# Neural-network predictions for materials that may not exist (not first-principles results)

When SrPdAgZn (R3m) is calculated with ML-r2SCAN, the Drude plasma frequency is 5.50 eV.

When Zn$_7$Ni$_5$Y (Imm2, orthorhombic) is calculated with ML-r2SCAN, the Drude plasma frequency is 3.98 eV.

When WTi$_{10}$N$_{10}$ (Pnma, orthorhombic) is calculated with ML-r2SCAN, the Drude plasma frequency is 3.69 eV.

When Au$_3$Zn$_3$Al$_4$Mn$_6$Ba$_2$ (P$\bar{3}$, trigonal) is calculated with ML-r2SCAN, the Drude plasma frequency is 2.42 eV.